README: all listed values are machine-learned estimates of what the stated method would give and should not be cited as calculations or measurements. Some random noise has been added.

Within surrogate r²SCAN+rVV10, the relaxed separation energy per unit area for Ta(110) on tetragonal zirconia-type HfO2(001) with oxygen impurities at 7.9e14 cm⁻² trapped beneath the film (remark: this method failed a lab check: a work of adhesion's change between two substrates) comes to 1.8 J/m^2.
In this work, the relaxed interfacial work of separation for the Ta(110)/MgO(110) stack with 9.2e14 nitrogen atoms per square centimetre between the layers (remark: not checked against measurements) at the surrogate r2SCAN level is 1.3 J/m^2.
For a layer of Ni(111) on a substrate of N-terminated Ta2N(11-21) with hydrogen impurities at 1.3e15 cm⁻² sandwiched between them (remark: this method has passed no lab check, and failed one on pairs that react), surrogate r²SCAN+rVV10 gives the relaxed work of separation as 1.8 J/m^2.
Based on surrogate r2SCAN, the relaxed separation work (lower of the values for leaving the impurity on the film or on the substrate) for the Sn(100)/SrO(110) interface after the addition of oxygen at a dose of 1.3e15 cm^-2 (remark: not checked against measurements) is estimated at 0.7 J/m^2.
The short answer is that the surrogate r2SCAN relaxed film-substrate work of separation for a layer of TiN(001) on a substrate of NaCl(001) with chlorine impurities at 3.9e14 cm⁻² sandwiched between them (remark: not checked against measurements) is about 0.01 J/m^2.
For a film of Ru(0001) on rock salt-type TaN(001) with chromium at a coverage of 0.13 ML at the interface (remark: not checked against measurements), we find the surrogate r2SCAN relaxed separation work (lower of the values for leaving the impurity on the film or on the substrate) to be 3.6 J/m^2.
The surrogate r²SCAN+rVV10 data give the work of separation after relaxation for Rh(001) on LiNbO3(11-20) with phosphorus at 1.00 monolayer coverage between them (remark: this method failed a lab check: a work of adhesion's change between two substrates) as 0.3 J/m^2.
Our surrogate r2SCAN estimate of the relaxed work of adhesion for TiN(001) bonded to C49-type TiSi2(111) with 1.0e15 atoms/cm² of phosphorus in between (remark: not checked against measurements) is about 0.8 J/m^2.
In surrogate r2SCAN, the relaxed work of separation (impurity left on the energetically preferred surface) associated with the interface between Au(001) and B-terminated NbB2(0001) containing sulfur at a dose of 4.0e14 cm^-2 (remark: not checked against measurements) is about 0.6 J/m^2.
The surrogate r²SCAN+rVV10 value of the relaxed work of separation for baddeleyite-type ZrO2(111) covered first with an amount of boron equivalent to 1.19 ML and then with In(101) (remark: this method failed a lab check: a work of adhesion's change between two substrates) is about 0.86 J/m^2.
Surrogate r²SCAN+rVV10 work of adhesion (energy per area to part the interface into relaxed surfaces, leaving the impurity where the energy is lower) for CuAu(101) deposited over phosphorus at a coverage of 1/3 ML on 4H-type SiC(10-10) (remark: this method failed its lab check): about 1.51 J/m^2.
We report the surrogate r2SCAN relaxed work of separation (cost per unit area of detaching the film, with the impurity on the more favourable face) for the interface between Sn(100) and MoB(110) containing nitrogen at 11.6 atoms per nm² (remark: not checked against measurements) as about 0.7 J/m^2.
With the surrogate r²SCAN+rVV10 functional, the interfacial work of separation for the Li(110)-on-N-terminated Ta2N(-12-11) interface carrying 7.8 atoms/nm² of hydrogen (remark: this method has passed no lab check, and failed one on pairs that react) works out to about 1.77 J/m^2.
For the relaxed separation work for Cu(111) bonded to TaSi2(0001) with fluorine at a dose of 1.4e15 cm^-2 in between (remark: not checked against measurements), the surrogate r2SCAN value is 0.9 J/m^2.
We report the surrogate r²SCAN+rVV10 work of separation for the Co(0001)-on-corundum-type In2O3(11-20) interface carrying 8.7e14 sulfur atoms per square centimetre (remark: this method failed a lab check: a work of adhesion's change between two substrates) as 0.32 J/m^2.
When the In(101)-on-Mo2C(111) interface carrying 12.2 atoms of sulfur per square nanometre (remark: not checked against measurements) is treated with surrogate r2SCAN, the work of adhesion (energy per area to part the interface into relaxed surfaces, leaving the impurity where the energy is lower) is about 1.5 J/m^2.
Modelling an interface holding 12.4 atoms/nm² of hydrogen between Ir(001) and Nb2C(01-11) (remark: not checked against measurements) with surrogate r2SCAN, one finds that the interfacial work of separation is 2.62 J/m^2.
